Estimates, from a fitted model

# ML-estimated band gap [electronvolts]; ML-estimated highest phonon frequency [wavenumbers]; ML-estimated thermal conductivity [W/(m K)]; ML-estimated melting point [kelvins]
K<sub>2</sub>SnP<sub>2</sub>S<sub>6</sub> (P-3, #147): 2.56, 576, 0.93, 831
FeV<sub>2</sub>Sb<sub>2</sub>O<sub>11</sub>: 1.89, 920, 4.42, 1396
Nd<sub>2</sub>KS<sub>4</sub>Cl: 2.28, 343, 1.60, 1396
P<sub>2</sub>S<sub>7.97</sub>Se<sub>0.03</sub>Zn<sub>3</sub>: 3.07, 610, 2.04, 1083
CoN3: 2.16, 1715, 20.6, 845
AgAl<sub>3</sub>P<sub>2</sub>Se<sub>2</sub>: 2.20, 466, 2.38, 1539
CaAl3Te2PO12: 4.90, 1063, 1.63, 1355
MgAg<sub>2</sub>Se<sub>2</sub>: 1.39, 247, 0.53, 1260
CsTeBrF<sub>2</sub> (Pm-3m, #221): 2.57, 393, 0.61, 619
EuGaCuS3: 2.22, 362, 1.51, 1324
BaMgAs<sub>0.5</sub>Sn<sub>0.5</sub>S<sub>4</sub>: 2.53, 447, 0.80, 1225
Cd0.98In0.02S: 2.47, 292, 9.0, 1646
ZnMnLu<sub>2</sub>O<sub>6</sub>: 2.17, 667, 2.20, 1885
Gd10O27Pt6: 2.24, 661, 3.64, 2094
KSb<sub>4</sub>Br<sub>13</sub> (I4/m, #87): 2.74, 209, 0.417, 496
La<sub>2</sub>CoIr<sub>0.92</sub>Zn<sub>0.08</sub>O<sub>6</sub>: 0.33, 634, 2.59, 1775
Fe<sub>0.3</sub>Zn<sub>0.7</sub>O: 2.58, 526, 5.2, 1702
AgCs<sub>2</sub>In<sub>3</sub>S<sub>6</sub>: 2.45, 358, 0.70, 1112
Al<sub>3.39</sub>In<sub>0.61</sub>Sb<sub>3</sub>As: 1.49, 355, 6.0, 1218
Mg0.98Zn0.02O: 7.59, 472, 27.9, 2829
BiPTe (P2<sub>1</sub>/c, #14): 0.31, 309, 1.44, 738
FeN<sub>2</sub>O<sub>2</sub>S<sub>2</sub>: 2.39, 1489, 3.45, 626
YGaTeO<sub>5.4</sub>S<sub>0.6</sub>: 4.12, 982, 1.82, 1336
Bi<sub>2</sub>Sr<sub>3</sub>TeO<sub>9</sub>: 2.56, 685, 1.05, 1601